Surrogate-model predictions

zinc-blende GaAs, 1NN complex of one Sr atom in place of a host Ga atom with one Si atom in place of a host Ga atom | ML-HSE06 | equilibrium binding energy at the valence band's top 0.32 eV
silicon, nearest-neighbour pair of substitutional Pt on the Si site and an interstitial K atom | estimated HSE06 (remark: shallow levels aren't counted) | ε(+1/0) referenced to the valence band edge 0.53 eV
Hf0.5Zr0.5O2 in hafnia's polar orthorhombic form, with Hf and Zr in alternate (001) planes, zirconium vacancy paired with a vacancy on the zirconium site | ML-estimated HSE06 | binding energy (positive if they attract) (v_Zr(0) + v_Zr(0) → v_Zr–v_Zr(0)) 1.46 eV
wurtzite BeO, complex of carbon on the beryllium site and a hydrogen atom at an interstitial site | ML-predicted HSE06 (remark: shallow levels aren't counted) | transition level above valence band (-1/-3) 7.79 eV
rutile TiO2, Be_Ti-C_O complex | ML-estimated HSE06 | neutral-state association energy 5.06 eV
monoclinic ZrO2 (space group P21/c), Ti_Zr-Li_i pair | estimated HSE06 (remark: shallow levels aren't counted) | transition level above valence band (+2/+1) 0.31 eV
SiC, Co_i(+1), 4H | ML-estimated r2SCAN | migration energy 2.21 eV
θ-Al2O3, Ca on the Al site next to a W atom occupying an Al site | surrogate HSE06 | charge-neutral pair binding energy 4.23 eV
wurtzite AlN, zinc atom occupying an aluminum site beside sodium substituting for aluminum | ML-HSE06 (remark: shallow levels aren't counted) | -1/-2 level below the conduction band minimum 3.9 eV
HfSiO4 (space group I41/amd), Cd on Hf's site next to La on Hf's site | estimated HSE06 | E_B (neutral) 0.51 eV
zinc-blende GaP, Se on P's site next to interstitial Na | estimated HSE06 | binding energy (positive if they attract) (between neutral defects) -0.12 eV
rutile GeO2, Cu interstitial beside Sr substituting for Ge | ML-predicted HSE06 (remark: shallow levels aren't counted) | thermodynamic 0/-1 level above the valence band 2.65 eV
α-quartz SiO2, first-neighbour pair formed by Li at an interstitial site and the O_i defect | ML-HSE06 (remark: shallow levels aren't counted) | position of the +1/0 level above the VBM 2.7 eV
diamond-cubic Ge (space group Fd-3m), Ba occupying one Ge site with the O_Ge substitutional defect as its nearest neighbour | surrogate HSE06 (remark: shallow levels aren't counted) | distance of the 0/-1 level below the conduction band 0.06 eV
cubic Sc2O3, 1NN complex of one W atom in place of a host Sc atom with a vacancy left by a missing Sc atom | ML-predicted HSE06 (remark: shallow levels aren't counted) | transition level above valence band (+3/0) 0.99 eV
zinc-blende ZnTe, Hf_Zn bound to a nearest-neighbour Zn vacancy in charge state -2 | ML-r2SCAN | long-range migration barrier 1.61 eV